Compound; Space group; System; Method; Remark; Result
single-layer SnS supported on Ti3C2Cl2; -; -; ML-r2SCAN+rVV10 with HSE06 band edges; this method failed a lab check; Schottky barrier to the conduction band 1.63 eV
Sc2Zn6Ag11Te18; P-3m1; (0001) surface; an ML model of the study of adsorption in HSE06 (starting from r2SCAN's structures); -; E_ad of H using HSE06 -0.15 eV
Cu2CdGeS4; I-42m; -; ML-r2SCANh; without LO-TO splitting; maximum zone-center phonon frequency (no LO-TO splitting) 387 cm-1
Co4PdGa5; P4/mmm; -; ML-r²SCAN; -; free-carrier plasma frequency 4.27 eV